# Estimates from a network trained on simulations for real and hypothetical materials (not simulated directly)

With ML-DFT-HSE06, we obtain for monoclinic Sn₅GeO₆ (#12) a predicted band gap Eg of 1.2 eV.
With ML-G0W0 with spin-orbit coupling, we obtain for monoclinic palladium(II) selenite (#11) a predicted band gap Eg of 3.0 eV.
With ML-PBE0, we obtain for NaAg7Tl8F32 (I422) a predicted band gap Eg of 2.2 eV.
With ML-HSE06+D3, we obtain for TlIn7Sb24Te48 (Cm) a predicted band gap Eg of 0.6 eV.
With an ML model of an optimally tuned hybrid with spin-orbit coupling, we obtain for Ba3Si2O7 (Fmm2) a predicted band gap Eg of 7.4 eV.
With ML-GW (G0W0@r2SCAN), we obtain for Se2ClF (C2/m) a predicted band gap Eg of 2.6 eV.
With ML-DFT-HSE06, we obtain for triclinic C₁₄H₁₂S₄ (#2) a predicted band gap Eg of 2.8 eV.
Calculations on tetragonal Rb₂PbTi₂O₆ (#139) with ML-G0W0 with spin-orbit coupling yield a predicted band gap Eg of 3.7 eV.